Machine-learning estimates, not calculations

formula & functional & remark & result \\
\hline
P2_1/m In6S7 (100) on top of Pnma LaAsTe (001) & ML-predicted r²SCAN+rVV10 & - & work of separation per unit area 0.77 J m⁻² \\
P6_3/mmc Pt2Si3 (0001) on top of P4/mmm MnGa (001) & ML-predicted r²SCAN+rVV10 & - & work of separation per unit area 3.48 J m⁻² \\
P4/mmm Ba2Nb5O9(001) on Im-3m Fe(100) & ML-predicted r²SCAN+rVV10 & - & work of separation per unit area 3.15 J m⁻² \\
P4_2/ncm AuBr (001) on top of P4_2/mnm MnO2 (100) & ML-predicted r²SCAN+rVV10 & - & work of separation per unit area 0.32 J m⁻² \\
P63/mmc V2AlC(0001) on Pm-3m YPt3(100) & ML-predicted r²SCAN+rVV10 & - & work of separation per unit area 5.45 J m⁻² \\
P63/mcm Zr5Si3(0001) on P63/mmc Ta4AlC3(0001) & ML-predicted r²SCAN+rVV10 & - & work of separation per unit area 4.31 J m⁻² \\
P6_3/mcm Zr5Si3 (0001) on top of Fm-3m Li3Sb (111) & ML-predicted r²SCAN+rVV10 & this method failed a lab check: work of separation & work of separation per unit area 1.6 J m⁻² \\
Cmcm ZrSi2 (010) on top of I-42m NiSi3P4 (100) & ML-predicted r²SCAN+rVV10 & this method failed a lab check: work of separation & work of separation per unit area 2.54 J m⁻² \\
Be(0001) on BiOCl(001) (matlockite structure) & ML-predicted r²SCAN+rVV10 & this method failed a lab check: a work of adhesion's change between two substrates & interface separation energy 0.21 J m⁻² \\
Ag(111) on Sn-ended SrSnO3(010) (orthorhombic perovskite structure) & ML-predicted r²SCAN+rVV10 & this method failed a lab check: a work of adhesion's change between two substrates & interface separation energy 1.19 J m⁻² \\
Pm-3m MgAu(111) on P63/mmc Tc(10-10) & ML-predicted r²SCAN+rVV10 & - & work of separation per unit area 2.88 J m⁻² \\
P6_3/mmc K3P (10-10) on top of Pnnm RuP2 (010) & ML-predicted r²SCAN+rVV10 & - & work of separation per unit area 0.75 J m⁻² \\
Cmcm TaB(010) on R3m BaTiO3(11-20) & ML-predicted r²SCAN+rVV10 & this method failed a lab check: work of separation & work of separation per unit area 2.68 J m⁻² \\
I4/mmm Bi2O2Se (112) on top of Pc Ag2ZnSiO4 (010) & ML-predicted r²SCAN+rVV10 & - & work of separation per unit area 1.22 J m⁻² \\
Fm-3m KCl (110) on top of Pa-3 SrN2O6 (110) & ML-predicted r²SCAN+rVV10 & - & work of separation per unit area 0.28 J m⁻² \\
P6_3/mmc Zr (10-10) on top of F-43m GaN (110) & ML-predicted r²SCAN+rVV10 & this method failed a lab check: work of separation & work of separation per unit area 3.19 J m⁻² \\
P4/mmm FeNi(101) on R-3m RbLaS2(10-14) & ML-predicted r²SCAN+rVV10 & this method failed a lab check: work of separation & work of separation per unit area 1.17 J m⁻² \\
Fm-3m Ag (110) on top of Fm-3m Al (111) & ML-predicted r²SCAN+rVV10 & - & work of separation per unit area 1.86 J m⁻² \\
I4/mcm W5Si3(100) on I-43d Cu15Si4(100) & ML-predicted r²SCAN+rVV10 & - & work of separation per unit area 3.35 J m⁻² \\
Pm-3m Ti3InN (110) on top of I4/mmm In (110) & ML-predicted r²SCAN+rVV10 & - & work of separation per unit area 2.83 J m⁻² \\
Im-3m Fe (100) on top of Fm-3m KH (100) & ML-predicted r²SCAN+rVV10 & this method failed a lab check: work of separation & work of separation per unit area 0.66 J m⁻² \\
Fm-3m TaC (100) on top of Cmcm ScGe2 (010) & ML-predicted r²SCAN+rVV10 & - & work of separation per unit area 1.83 J m⁻² \\
P6_3/mmc Cd (10-11) on top of I4/m Hf5Te4 (110) & ML-predicted r²SCAN+rVV10 & - & work of separation per unit area 1.09 J m⁻² \\
I4/mcm Cr5B3(001) on P-6m2 MoC(10-11) & ML-predicted r²SCAN+rVV10 & - & work of separation per unit area 5.56 J m⁻² \\